Approximate values from a learned model for real and hypothetical materials (not first-principles results):

ML-r2SCAN meta-GGA run on Hf3SnC2 (space group P63/mmc) finished: rigidity modulus = 122 GPa
ML-r2SCAN meta-GGA run on GaInPdYb (space group Pnma) finished: rigidity modulus = 32.2 GPa
ML-r2SCAN meta-GGA run on InPbCaLiO4 (space group Imma) finished: rigidity modulus = 54 GPa
ML-r²SCAN+rVV10 run on Sc13NaGe6S32 (space group P2/m) finished: rigidity modulus = 18.5 GPa
ML-r²SCAN+U run on Co4GaSrO9 (space group P2_13) finished: rigidity modulus = 75 GPa
ML-r2SCAN meta-GGA run on Cu5EuP3 (space group Cmcm) finished: rigidity modulus = 51 GPa
ML-r2SCAN meta-GGA run on TmScN2 (space group Fm-3m) finished: rigidity modulus = 157 GPa
ML-r2SCAN meta-GGA run on Ni7AlB3 (space group I4_1/amd) finished: rigidity modulus = 94 GPa